# Predictions of a model fitted to DFT

Q: What does ML-r2SCAN+rVV10 give for glassy Bi–Ga–Se (69 at.% Bi, 11 at.% Ga and 20 at.% Se) (remark: a learned potential made the glass)?
A: The formation energy is -0.08 eV/atom.

Task: estimate the ML-r2SCAN+rVV10 result for Cu3Sn(100) [Pmmn] on Cu2CdGeSe4(001) [I-42m] (remark: this method failed a lab check).
Answer: work of separation 0.77 J/m²

Task: estimate the ML-r2SCAN+rVV10 result for NaCaBiS3 [Fdd2, no. 43].
Answer: energy of formation -1.42 eV/atom

Task: estimate the ML-r2SCAN+rVV10 result for Au(001) on a ZrSi(210) substrate (remark: this method failed a lab check).
Answer: work of separation 2.78 J/m²

Q: What does ML-r2SCAN+rVV10 give for amorphous Sn27Ga26Si24Mg23 oxide (remark: a learned potential made the glass)?
A: The Young's modulus is 107 GPa.

Task: estimate the ML-r2SCAN result for Bi8CoV7O32 [P1, no. 1].
Answer: mean electron mass 14.1 m_e

Task: estimate the ML-r2SCAN result for V4W2Te3C3 [C2/c].
Answer: energy of formation -0.28 eV/atom

Task: estimate the ML-r2SCAN+rVV10 result for WRe2Te4 [P-1, no. 2].
Answer: bulk modulus 45.2 GPa

Task: estimate the ML-r2SCAN+rVV10 with HSE06 band edges result for an InF3(01-12) [R-3c]/ZnSiN2(120) [Pna2_1] junction.
Answer: valence offset (film less substrate) -3.51 eV

Q: What does ML-r2SCAN+rVV10 with HSE06 band edges give for a ZrTe2 contact to ML HfSe2 (remark: this method failed a lab check)?
A: The electron barrier is 0.31 eV.

Task: estimate the ML-r2SCAN with HSE06 band edges result for LaCu2 on AlGaN2(0001) (remark: this method failed a lab check).
Answer: electron barrier 1.07 eV

Q: What does ML-r2SCAN+rVV10 give for PbTiO3(100) [P4mm] on FeBO3(0001) [R-3c] (remark: this method failed a lab check)?
A: The work of separation is 1.00 J/m².